A fitted model's guesses for possibly hypothetical materials.

- a-As₁₃Ge₄₁Se₄₆: ML-r²SCAN+D3 (remark: a learned potential made the glass) predicted band gap E_g excluding band-tail states 1.42 eV
- a-Se₁₄Te₈₆: ML-r²SCAN+D3 (remark: a learned potential made the glass) predicted band gap E_g excluding band-tail states 0.85 eV
- amorphous Se78Ti22 oxynitride with 7% N: ML-HSE06 hybrid DFT (remark: a learned potential made the glass) predicted E_g including tail states 3.60 eV
- amorphous Sb97Sr3 oxide: ML-r2SCAN meta-GGA (remark: a learned potential made the glass) predicted E_g including tail states 2.34 eV
- a-TaSiAlOxNy (Ta:Si:Al = 42:40:18, O:N = 65:35): ML-r2SCAN meta-GGA (remark: a learned potential made the glass) predicted E_g including tail states 2.51 eV
- a-GeAlTaOxNy (Ge:Al:Ta = 46:34:20, O:N = 70:30): ML-HSE06 hybrid DFT (remark: a learned potential made the glass) predicted E_g including tail states 3.68 eV
- a-SiTiOxNy (Si:Ti = 93:7, O:N = 95:5): ML-HSE06 hybrid DFT (remark: a learned potential made the glass) predicted E_g including tail states 4.30 eV
- a-SiAlTaOxNy (Si:Al:Ta = 41:33:26, O:N = 68:32): ML-r2SCAN meta-GGA (remark: a learned potential made the glass) predicted E_g including tail states 2.67 eV
- amorphous As38Sb16Te32Se14: ML-r²SCAN+D3 (remark: a learned potential made the glass) predicted band gap E_g excluding band-tail states 1.14 eV
- a-TaSiOxNy (Ta:Si = 55:45, O:N = 86:14): ML-HSE06 hybrid DFT (remark: a learned potential made the glass) predicted E_g including tail states 3.81 eV
- amorphous Ge32As11Se57: ML-r²SCAN+D3 (remark: a learned potential made the glass) predicted band gap E_g excluding band-tail states 1.58 eV
- a-As₁₄Ge₃₂Te₅₄: ML-HSE06 hybrid DFT (remark: a learned potential made the glass) predicted band gap E_g excluding band-tail states 1.28 eV
- amorphous Al38Si35Sc16Ta11 oxynitride with 6% N: ML-HSE06 hybrid DFT (remark: a learned potential made the glass) predicted E_g including tail states 4.79 eV
- amorphous As80Ta20 oxide: ML-HSE06 hybrid DFT (remark: a learned potential made the glass) predicted E_g including tail states 4.44 eV
- a-SnLaAlOxNy (Sn:La:Al = 74:23:3, O:N = 89:11): ML-r2SCAN meta-GGA (remark: a learned potential made the glass) predicted E_g including tail states 2.43 eV
- a-Si₀.₄₇La₀.₄Sr₀.₀₇Ti₀.₀₆O₁.₇₃: ML-HSE06 hybrid DFT (remark: a learned potential made the glass) predicted E_g including tail states 5.16 eV
- a-SiSrLaOxNy (Si:Sr:La = 66:18:16, O:N = 90:10): ML-r2SCAN meta-GGA (remark: a learned potential made the glass) predicted E_g including tail states 3.80 eV
- a-Si₀.₆₁Ge₀.₃₉O₂: ML-HSE06 hybrid DFT (remark: a learned potential made the glass) predicted E_g including tail states 5.68 eV
- a-SiScYOxNy (Si:Sc:Y = 69:22:9, O:N = 81:19): ML-HSE06 hybrid DFT (remark: a learned potential made the glass) predicted E_g including tail states 4.63 eV
- a-As₁₃S₈₇: ML-r²SCAN+D3 (remark: a learned potential made the glass) predicted band gap E_g excluding band-tail states 2.34 eV
- a-La₀.₆₄Si₀.₃₁Ta₀.₀₅O₁.₇₀₅: ML-r2SCAN meta-GGA (remark: a learned potential made the glass) predicted E_g including tail states 4.30 eV
- amorphous Y63Sb25Sc12 oxynitride with 6% N: ML-r2SCAN meta-GGA (remark: a learned potential made the glass) predicted E_g including tail states 3.19 eV
- a-Sb₁₄Si₆Te₈₀: ML-HSE06 hybrid DFT (remark: a learned potential made the glass) predicted band gap E_g excluding band-tail states 1.18 eV
- amorphous Si84Al12Y4 oxynitride with 24% N: ML-HSE06 hybrid DFT (remark: a learned potential made the glass) predicted E_g including tail states 4.82 eV